A fitted model's guesses for known or invented materials (not simulated directly)

ML-r2SCAN+rVV10 with HSE06 band edges gives a Li self-interstitial in Cs2Li2SiS4 in P-1 (remark: further charges may be stable) a (0/+) charge transition level above the VBM of 3.7 eV. ML-r2SCAN predicts that Ag3SeI in R3 has a mh of 1.0 m0. ML-r2SCAN+rVV10 predicts that Ge49S21Se30 glass (remark: a learned potential made the glass) has a per-atom formation energy of -0.1 eV/atom. ML-r2SCAN with HSE06's shift predicts that amorphous Co60La40 oxide (remark: a learned potential made the glass; this method failed a lab check) has a predicted optical band gap (Tauc) of 3.9 eV. ML-r2SCAN+rVV10 gives SrGeO2 in P1 an isotropic average of the lattice thermal conductivity tensor at 300 K without isotopic disorder (phonon Boltzmann equation, r2SCAN meta-GGA) of 2.1 W/mK. ML-r2SCAN gives HfTi7Nb2Sn in C2/m a plasma energy of 2.0 eV. ML-r2SCAN predicts that Co4Ni2SnHg2Ge3 in P6/mmm has a resistivity ρ at 300 K of 21 μΩ-cm. ML-r2SCAN gives Yb(CH3OBr)2(HCO2)3 in C2 an electron effective mass m* of 38 m0. ML-r2SCAN predicts that amorphous SiO2/HfO2 with an oxide layer of 50% C and 50% Th (remark: a learned potential made the glass; this method failed a lab check; the HfO2 is largely crystalline) has a threshold-voltage change (ΔVTH) of -0.49 V. ML-r2SCAN+rVV10 with HSE06 band edges predicts that an Y2BiO2(001) [I4/mmm]/CaZrO3(100) [Pnma] Schottky contact (remark: this method failed a lab check) has an Ec − EF at the interface of 0.7 eV. ML-r2SCAN gives PbTeO4 in P21/c an isotropic average of the lattice thermal conductivity tensor at 300 K without isotopic disorder (phonon Boltzmann equation, r2SCAN meta-GGA) of 1.8 W/mK. ML-r2SCAN+rVV10 gives Bi2SbTe5 in I-4m2 a predicted electronic band gap of 0.0 eV. ML-r2SCAN predicts that Y5Mg5Ni4Ir6 in R3m has a formation energy from the elements of -0.6 eV/atom. ML-r2SCAN+rVV10 gives Ta3N5(110) [Cmcm] on a BaTe3(100) [P-421m] substrate (remark: this method failed a lab check) a work of interfacial separation of 0.6 J/m2. ML-r2SCAN gives Sn3W on amorphous Al2O3 (remark: a learned potential made the glass; this method failed a lab check) a Φm,eff of 4.3 eV. ML-r2SCAN+rVV10 with HSE06 band edges predicts that a F-on-W antisite in Na2WO2F4 in Pbcn (in the growth that favours it most) (remark: further charges may be stable) has a formation energy (EF = Eg/2) of 5.8 eV. ML-r2SCAN with HSE06 band edges predicts that Mo3Os deposited on InGaP2(110) (remark: this method failed a lab check) has an Ec − EF at the interface of 0.8 eV. ML-r2SCAN+rVV10 predicts that amorphous Co54Ti29Y17 oxide (remark: a learned potential made the glass) has a material density of 5.0 g/cm^3. ML-r2SCAN gives HfMg4Sc4Al in R-3m a plasma energy of 2.7 eV. ML-r2SCAN+U and HSE06 gives Sr2LaWO6 in C2/m an optical permittivity ε_opt of 4.3. ML-HSE06 gives substitutional Cr on the Al site in CNAS (Ca3Al3NbSi2O14) (remark: further charges may be stable) a (-/0) charge transition level above the VBM of 4.4 eV. ML-r2SCAN gives Sn3Ga4O9 in P21/c an electron effective mass m* of 0.9 m0. ML-r2SCAN predicts that the (301) surface of AuScTe3 in Pnma has a vacuum work function of 5.1 eV. ML-r2SCAN predicts that HfSiO4 covered by crystalline Mo3TiN4, with 2 O/nm² at the interface (remark: a learned potential made the glass) has a work of adhesion Wad for rigid separation of 2.0 J/m2.